Estimates from a network trained on simulations for materials that may not exist (not first-principles results)

- titanium disilicide/aluminum nitride (0001̄): ML-r²SCAN interfacial energy γ 2.2 J/m2
- TaAl3 on Si(110): ML-r²SCAN interfacial energy γ 1.2 J/m2
- HfMo₂/gallium nitride (101̄0): ML-r²SCAN interfacial energy γ 0.5 J/m2
- scandium monosilicide/F-terminated diamond(001): ML-r²SCAN interfacial energy γ -2.8 J/m2
- trimolybdenum silicide/6H-SiC(0001̄): ML-r²SCAN interfacial energy γ 2.2 J/m2
- Fe5Si3 on SiGe(110): ML-r²SCAN interfacial energy γ 1.8 J/m2
- VSi2 on CdTe(001): ML-r²SCAN interfacial energy γ 1.7 J/m2
- MgGa2 on ZnSe(110): ML-r²SCAN interfacial energy γ 0.0 J/m2
- Ir₂Si/InGaP₂(001): ML-r²SCAN interfacial energy γ 0.7 J/m2
- CaSn₃/indium phosphide (110): ML-r²SCAN interfacial energy γ 0.0 J/m2
- RuO2 on SiGe(110): ML-r²SCAN interfacial energy γ -4.5 J/m2
- Ta₂Ni/cadmium sulfide (0001): ML-r²SCAN interfacial energy γ 0.1 J/m2